Estimates for ideal, clean interfaces

Fd-3m YRh₂(110)/F-43m SiGe(110) junction
functional: ML-predicted r²SCAN+rVV10
remark: this method failed a lab check: work of separation
work of separation: 3.68 J/m^2

I4/mmm ZrH₂(112)/P-62m Pd₂Si(10-10) junction
functional: ML-predicted r²SCAN+rVV10
work of separation: 2.73 J/m^2

Pm-3m YbPd(110)/R-3c Al₂O₃(01-12) junction
functional: ML-predicted r²SCAN+rVV10
remark: this method failed a lab check: work of separation
work of separation: 1.57 J/m^2

Ce(111) on ThO2(111) (fluorite structure)
functional: ML-predicted r²SCAN+rVV10
remark: this method failed a lab check: a work of adhesion's change between two substrates
work of separation: 1.3 J/m^2

LiNbO₃(11−20) covered by La(001)
functional: ML-predicted r²SCAN+rVV10
remark: this method failed a lab check: a work of adhesion's change between two substrates
work of separation: 1.84 J/m^2

P6/mmm AlB₂(0001)/Fd-3m HfW₂(110) junction
functional: ML-predicted r²SCAN+rVV10
work of separation: 4.91 J/m^2

Pm-3m PaIr₃(110)/Fd-3m MgAl₂O₄(110) junction
functional: ML-predicted r²SCAN+rVV10
remark: this method failed a lab check: work of separation
work of separation: 1.97 J/m^2

P6₃/mmc Ru(10-10)/Pm-3m PrHg(110) junction
functional: ML-predicted r²SCAN+rVV10
work of separation: 3.53 J/m^2

Fm-3m Pt(100)/Fd-3m LiGa(111) junction
functional: ML-predicted r²SCAN+rVV10
work of separation: 3.68 J/m^2

P63/mmc Os(10-11) on Pnma Sr2Sn(100)
functional: ML-predicted r²SCAN+rVV10
remark: this method failed a lab check: work of separation
work of separation: 2.11 J/m^2

P4/mmm CoPt(101)/P2₁3 RhSi(110) junction
functional: ML-predicted r²SCAN+rVV10
work of separation: 3.47 J/m^2

I4/mmm MoSi₂(001)/P6₃/m PrBr₃(11-20) junction
functional: ML-predicted r²SCAN+rVV10
remark: this method failed a lab check: work of separation
work of separation: 0.39 J/m^2

Fd-3m YNi2(110) on C2/c LuNbO4(010)
functional: ML-predicted r²SCAN+rVV10
remark: this method failed a lab check: work of separation
work of separation: 1.65 J/m^2

P4/mmm BaNb7O9(001) on F-43m InAs(110)
functional: ML-predicted r²SCAN+rVV10
remark: this method failed a lab check: work of separation
work of separation: 0.71 J/m^2

Fd-3m LuRh2(100) on Cmcm InPO4(011)
functional: ML-predicted r²SCAN+rVV10
remark: this method failed a lab check: work of separation
work of separation: 2.67 J/m^2

Pm-3m Ni3Si(111) on P6/mmm LaZn5(0001)
functional: ML-predicted r²SCAN+rVV10
work of separation: 3.15 J/m^2

F-43m InSb(111)A/P-42₁m BaTe₃(101) junction
functional: ML-predicted r²SCAN+rVV10
work of separation: 0.49 J/m^2

P-3m1 Ta₂C(0001)/Pnma Cs₂S(100) junction
functional: ML-predicted r²SCAN+rVV10
remark: this method failed a lab check: work of separation
work of separation: 0.55 J/m^2

Pm-3m LaZn(100)/Pmmn Ag₃Sn(001) junction
functional: ML-predicted r²SCAN+rVV10
work of separation: 2.06 J/m^2

Pm-3m TiRe(110)/I4/mmm CsAuCl₃(112) junction
functional: ML-predicted r²SCAN+rVV10
remark: this method failed a lab check: work of separation
work of separation: 2.66 J/m^2

Sb(0001) on MgF2(100) (rutile structure)
functional: ML-predicted r²SCAN+rVV10
remark: this method failed a lab check: a work of adhesion's change between two substrates
work of separation: 0.21 J/m^2

P63/mmc Ti2GaN(0001) on Pn-3m SiC2N4(111)
functional: ML-predicted r²SCAN+rVV10
remark: this method failed a lab check: work of separation
work of separation: 2.31 J/m^2

P6₃/mmc Nb₂AlC(0001)/F-43m GaN(111)B junction
functional: ML-predicted r²SCAN+rVV10
remark: this method failed a lab check: work of separation
work of separation: 4.83 J/m^2

Fm-3m CoSi₂(110)/I-42d AgGaTe₂(101) junction
functional: ML-predicted r²SCAN+rVV10
remark: this method failed a lab check: work of separation
work of separation: 1.24 J/m^2